Estimates for ideal, clean interfaces

| Compound | Method | Remark | Work of separation [J m-2] |
|---|---|---|---|
| film of FeB-type ZrGe(010) on antiperovskite K₃OI(100) | ML-r2SCAN+rVV10 | this method failed a lab check: work of separation | 1.8 |
| Fm-3m Co2MnSi(111) on R-3m Pt3Te4(0001) | ML-r2SCAN+rVV10 | - | 2.5 |
| film of α-B₆O(011̄2) on rhombohedral Sb₂Te₃(0001) | ML-r2SCAN+rVV10 | - | 1.5 |
| film of rock-salt ThP(100) on cubic TaIr₃(100) | ML-r2SCAN+rVV10 | - | 3.7 |
| film of trigonal Sc₂C(0001) on hexagonal Hf₅Si₃(0001) | ML-r2SCAN+rVV10 | - | 2.8 |
| film of rhombohedral PdCoO₂(011̄2) on trigonal MgAl₂C₂(0001) | ML-r2SCAN+rVV10 | this method failed a lab check: work of separation | 2 |
| film of hexagonal CdS(112̄0) on cubic Y₂Ti₂O₇(110) | ML-r2SCAN+rVV10 | - | 0.4 |
| film of pyrochlore Bi₂Ru₂O₇(100) on tetragonal Hf₃Te₂(001) | ML-r2SCAN+rVV10 | - | 0.5 |